Values estimated by a neural network for possibly hypothetical materials (not first-principles results).

compound; method; interface dipole (ID) [eV]
P6/mmm NdGa2(10-11) on Cmcm InVO4(010), fit 2; ML-r2SCAN+rVV10; -2.62
orthorhombic Sr2GeSe4(100)/orthorhombic Sb2Se3(100); ML-r2SCAN+rVV10; -0.38